compound; space group; system; functional; ionization potential [eV]
trigonal SnW2Sc18O36(0001) surface; P-3, #147; -; ML-r²SCAN; 6.79
orthorhombic Na2SbBr5(013) surface; Pnma, #62; -; ML-r2SCAN+rVV10; 6.48
triclinic Sr12GeSn5O24(001) surface; P-1, #2; -; ML-r²SCAN; 4.22
orthorhombic Cd3Hg2NiF12(110) surface; Pmm2, #25; -; ML-r2SCAN+rVV10; 7.55
ZnMnTa2O8; C2; (001) surface; ML-r²SCAN; 7.32
monoclinic CeNa2SbSe4(100) surface; P2/m, #10; -; ML-r²SCAN; 3.52
orthorhombic SnAl2BeN4(010) surface; Pmn2_1, #31; -; ML-r²SCAN; 5.75
rhombohedral Ag3GdTe3(0001) surface; R-3, #148; -; ML-r²SCAN; 5.27
Pb4(CO3)I6·H2O; P21/m; (100) surface; ML-r2SCAN+rVV10; 6.15
rhombohedral rubidium hexafluoroarsenate(11-20) surface; R-3, #148; -; ML-r²SCAN; 10.00
monoclinic InCu2SiSeS3(121) surface; P2/c, #13; -; ML-r²SCAN; 5.31
monoclinic bismuth niobate(10-1) surface; C2/c, #15; -; ML-r²SCAN; 6.41
CsAcSnSe3; P21/m; (010) surface; ML-r2SCAN+rVV10; 3.96
orthorhombic WMoAcKO8(113) surface; Amm2, #38; -; ML-r²SCAN; 6.94
monoclinic InSr2LiS4(010) surface; Pc, #7; -; ML-r²SCAN; 5.25
rhombohedral YCsTe3O8(31-42) surface; R-3, #148; -; ML-r²SCAN; 5.58
orthorhombic SZO(101) surface; C222_1, #20; -; ML-GGA-PBEsol; 5.30
tetragonal Ag3NbSe3S(100) surface; P4_2/m, #84; -; ML-r2SCAN+rVV10; 4.79
triclinic NbTl8Se6(1-10) surface; P-1, #2; -; ML-r²SCAN; 3.85
monoclinic GdHI2(100) surface; P2_1/m, #11; -; ML-r2SCAN+rVV10; 6.47
orthorhombic CoZnCa2Te2Se2(001) surface; Cmc2_1, #36; -; ML-r²SCAN; 5.34
triclinic Th3CeLa4TeO13(110) surface; P-1, #2; -; ML-r²SCAN; 4.11
K2UTeO7; P21/c; (101) surface; ML-r2SCAN+D4; 5.10
monoclinic Nb2LaMgO3P3(010) surface; Pm, #6; -; ML-r²SCAN; 4.49